ML estimates for real and hypothetical materials (not calculations)

When Rb6Cl5F (C2/m) is calculated with ML-HSE06 with spin-orbit coupling where it matters, averaged at 300 K, over all directions, the avg. mh* at the HSE06 level is 6 m0.
We ran ML-r2SCAN with HSE06's shift on Zr₀.₃₈Si₀.₃₅Y₀.₂₇O₀.₇₆N₀.₇₃ glass (remark: a learned potential made the glass; this method failed a lab check) and found that its estimated Tauc band gap is 3.5 eV.
When the CaSnO₃/NaTaO₃ interface on a (001) KNbO₃ substrate is calculated with an ML model of a dielectric-dependent hybrid with spin–orbit coupling (remark: this method failed a lab check), the valence-band offset (first layer minus the second layer) is -0.6 eV.
When Y3Zn2Al4 (C2/m) is calculated with ML-r2SCAN, the ωp is 3.8 eV.
We ran ML-r2SCAN with hybrid band edges on amorphous Zn0.6Zr0.4O1.4 on GaN (remark: a learned potential made the glass; this method failed a lab check) and found that its conduction band offset (insulator minus the semiconductor) is 0.7 eV.
When CaAg₃Zn₈ (P3m1, No. 156) is calculated with ML-HSE06, the estimated bandgap is 0.0 eV.
When AuRe2 (Pa-3) is calculated with ML-r2SCAN, the intrinsic resistivity at 300 K is 37 μΩ·cm.
We ran ML-r2SCAN on Mg4Sc3Fe9Cu8 (Fd-3m) and found that its intrinsic resistivity at 300 K is 40 μΩ·cm.